Surrogate-model predictions

Task: estimate the ML-estimated HSE06 result for Ti on Hf's site next to interstitial Cu in baddeleyite-type HfO2.
Answer: complex binding energy with E_F at mid-gap 0.41 eV

Q: What does ML-predicted HSE06 give for the 1NN complex of S occupying one O site with a single F atom replacing O in orthorhombic Si2N2O?
A: The binding energy of the complex formed via F_O(-1) + S_O(0) → F_O–S_O(-1) is 0.43 eV.

Q: What does estimated HSE06 give for Sn occupying one Ga site directly beside the Cl-on-As substitution in zinc-blende GaAs?
A: The fixed-charge binding energy (q = +2) is -0.12 eV.

Task: estimate the ML-estimated HSE06 result for B substituting for N paired with an interstitial Cu atom at nearest-neighbour distance in hexagonal BN.
Answer: binding energy at E_F = the conduction band's bottom 1.47 eV

Q: What does surrogate HSE06 give for the Be_i-Na_i complex in cubic BAs?
A: The binding energy for Be_i(0) + Na_i(+1) → Be_i–Na_i(+1) is 0.3 eV.

Task: estimate the ML-HSE06 result for an extra, interstitial fluorine atom beside barium in place of one zirconium atom in HfZrO4 (Pc) (an ordered alloy).
Answer: fixed-charge binding energy for Ba_Zr(0) + F_i(0) → Ba_Zr–F_i(0) 1.33 eV

Task: estimate the ML-HSE06 result for a complex of the Zn-on-Y substitution and S on the O sublattice at nearest-neighbour separation in bixbyite Y2O3.
Answer: binding energy (attraction positive) for S_O(+2) + Zn_Y(-1) → S_O–Zn_Y(+1) 2.24 eV

Task: estimate the ML-HSE06 result for a complex of Al on the Sc site and Ba at a Sc site in cubic Sc2O3 (Ia-3).
Answer: binding energy with pair and constituents neutral 0.96 eV

Q: What does ML-estimated HSE06 give for a complex of the In-on-Sn substitution and a single P atom replacing Sn at nearest-neighbour separation in litharge-type SnO?
A: The E_B (neutral) is 0.95 eV.

Q: What does ML-HSE06 give for substitutional Fe on the Si site with Zr occupying one Si site as its nearest neighbour in beta-Si3N4 (P63/m)?
A: The fixed-charge binding energy (q = -2) is 0.46 eV.

Q: What does surrogate HSE06 give for the N_Si-Co_i complex in Si-I?
A: The binding energy with the Fermi level at the conduction band's bottom is 1.52 eV.

Task: estimate the surrogate HSE06 result for the F_O-Se_O complex in α-quartz SiO2.
Answer: energy released by the reaction F_O(+1) + Se_O(0) → F_O–Se_O(+1) 0.59 eV